According to ML-HSE, Nb at the Si position in dicalcium silicide (Pnma) (remark: further charges may be stable) has a transition level above valence band (+1/0) of 0.29 eV.

According to ML-r²SCAN, CrBeDy (Imma) has a phonon-limited resistivity at 300 K of 68 μΩ cm.

At the ML-r²SCAN level, copper dissolved at low concentration in hcp osmium shows a heat of solution from its element of 1.38 eV.

According to ML-r²SCAN+rVV10 with HSE06 band edges, monoclinic HfSe$_{3}$ (101) on tetragonal AlGaAs$_{2}$ (001) [zincblende (100)] has a valence offset (film less substrate) of 0.07 eV.